compound & theory & remark & work of separation W$_{sep}$ [J m⁻²] \\
\hline
P4/mcc TaTe4(100) on I4/mmm Ca4As2O(001) & ML-r2SCAN+rVV10 & this method failed a lab check & 0.52 \\
YMg (100)/BaMoO$_3$ (100) interface & ML-r2SCAN+rVV10 & this method failed a lab check & 3.30 \\
Mg$_2$Si (111)/CaO$_2$ (001) interface & ML-r2SCAN+rVV10 & this method failed a lab check & 3.45 \\
RuO$_2$ (110)/Ta$_2$Ni (101) interface, lattice match 3 & ML-r2SCAN+rVV10 & this method failed a lab check & 5.46 \\
Cmce Bi2TeO6(110) on I4/mmm Sr2ZnN2(001) & ML-r2SCAN+rVV10 & this method failed a lab check & 1.76 \\
RbCl (110)/cubic ZnS (110) interface & ML-r2SCAN+rVV10 & this method failed a lab check & 0.33 \\
Fdd2 PdF4(110) on R-3m Sb2Te2Se(0001) & ML-r2SCAN+rVV10 & this method failed a lab check & 1.09 \\
SiTe$_2$ (10$\bar{1}$0)/HoMg (100) interface & ML-r2SCAN+rVV10 & this method failed a lab check & 3.33 \\
CaTe (100)/S (10$\bar{1}$0) [P3$_1$21] interface & ML-r2SCAN+rVV10 & this method failed a lab check & 0.32 \\
I4/mmm Ba2ZrS4(001) on Pnma TiB(001) & ML-r2SCAN+rVV10 & this method failed a lab check & 1.65 \\
ScB$_2$ (10$\bar{1}$1)/MgSiAs$_2$ (110) interface & ML-r2SCAN+rVV10 & this method failed a lab check & 1.83 \\
LaBi (100)/Sb$_2$Te$_3$ (0001) interface & ML-r2SCAN+rVV10 & this method failed a lab check & 0.47 \\
CaSe (100)/CrCl$_3$ (0001) interface & ML-r2SCAN+rVV10 & this method failed a lab check & 0.24 \\
Cu (110)/ZrRu (110) interface, lattice match 4 & ML-r2SCAN+rVV10 & this method failed a lab check & 3.59 \\
R-3m MgAl2Se4(0001) on Fd-3m Si(100) & ML-r2SCAN+rVV10 & this method failed a lab check & 0.27 \\
TlBiTe$_2$ (01$\bar{1}$2)/BaO$_2$ (001) interface, lattice match 3 & ML-r2SCAN+rVV10 & this method failed a lab check & 0.34 \\
BeO (11$\bar{2}$0)/orthorhombic BaTiO$_3$ (010) interface & ML-r2SCAN+rVV10 & this method failed a lab check & 1.14 \\
Ra (100)/SrTe (100) interface & ML-r2SCAN+rVV10 & this method failed a lab check & 0.41 \\
ZnGa$_2$Se$_4$ (001)/Nb$_5$N$_6$ (0001) interface & ML-r2SCAN+rVV10 & this method failed a lab check & 1.82 \\
NaCl (100)/SiO$_2$ (001) [P4$_1$2$_1$2] interface & ML-r2SCAN+rVV10 & this method failed a lab check & 1.01 \\
Fm-3m ScAs(100) on Pnna GeAsSe(001) & ML-r2SCAN+rVV10 & this method failed a lab check & 0.40 \\
SrPd$_5$ (10$\bar{1}$0)/Ca (100) interface & ML-r2SCAN+rVV10 & this method failed a lab check & 3.46 \\
tetragonal MoO$_2$ (100)/MgWO$_4$ (110) interface & ML-r2SCAN+rVV10 & this method failed a lab check & 1.10 \\
Pca21 PtGeSe(010) on Fm-3m NaI(100) & ML-r2SCAN+rVV10 & this method failed a lab check & 0.35 \\